Estimated by a model fitted to DFT

## bulk 2H-tungsten disulfide, Be_{i} diffusion, +2 charge state
estimated DFT (r2SCAN) results
migration barrier: 0.59 eV

## 3C-silicon carbide, silicon-vacancy-assisted migration of silicon-site molybdenum, neutral
surrogate DFT (r2SCAN) results
migration barrier: 5.03 eV

## theta-aluminum oxide, vacancy–beryllium complex (Vac_{Al}–Be_{i})
ML-predicted hybrid DFT (HSE06) results
association energy for neutral defects (> 0 is attractive): 11.18 eV

## hexagonal germania, complex formed by sulfur substituting for oxygen and vanadium in an interstitial position
estimated hybrid DFT (HSE06) results
association energy for S_{O}^0 + vanadium_{i}^0 → (S_{O}–vanadium_{i})^0 (> 0 is attractive): 0.49 eV

## beta-Ga2O3 (C2/m), Mo on Ga's site next to interstitial Cl
estimated hybrid DFT (HSE06) results
remark: shallow levels aren't counted
(0/−) CTL below the CBM: 0.41 eV

## zinc-blende SiGe, sodium–nickel complex (Na_{i}–Ni_{i}), ordered arrangement of the alloy atoms
ML-hybrid DFT (HSE06) results
association energy for neutral defects (> 0 is attractive): 0.12 eV

## hafnium silicate (I4_1/amd, tetragonal), nitrogen–niobium complex (N_{O}–Nb_{Hf})
ML-estimated hybrid DFT (HSE06) results
association energy for N_{O}^0 + Nb_{Hf}^+ → (N_{O}–Nb_{Hf})^+ (> 0 is attractive): 0.29 eV

## wurtzite aluminum nitride, boron–tin complex (B_{Al}–Sn_{Al})
ML-hybrid DFT (HSE06) results
association energy for EF at midgap (> 0 is attractive): 0.21 eV